Estimates, from a fitted model

Table. ML-estimated formation enthalpy [eV per atom].
Co3 Ge2: -0.21
Br3 Cd1 K1: -1.5
Ga6P: -0.13
La0.25Y0.75H3 (#225): -0.62
Hf1 Nb1: -0.07
Cl1 K1 La3 O10 Y1: -3.0
SrBr2(H2O)2: -1.5
Ba1 H4 O11 Se1 Ta2: -2.1
As6 O16 Re2 Zn3: -1.5
Sn0.83Pd0.05Ge0.95Te4: -0.17
C2 Mg1 O6 Sr1: -2.4
Al2 Bi3 I3 O6: -1.7
Ni2 S1 Ti1: -0.77
Cd1 I6 K4: -1.4
K5 Si2: -0.06
Ge2 Mn1 Nd1 Ni1: -0.65
Mg3In4Te5Se8: -0.68
Tl10AgSe11B3: -0.31
Cl2 I1 Na1 O2: -0.9
Al3 F15 Ni5 O12 Si5: -3.0
Ge3 K1 S8 Sc1: -0.9
P21/c S7Cs5: -1.1
Fe1 O3 Rh1 (#62): -1.3
LuGa3Se6: -1.1
Cl1 O4 Y3: -3.8
Ga1 O3 Sc1: -3.1
La2Si: -0.60
BiIS0.68Se0.32: -0.39
K2 O11 Ta4: -3.0
Nd2 O9 Pd1 Sn2: -2.4
O8 S3: -1.2
Cl6 H8 N2 Se1: -0.41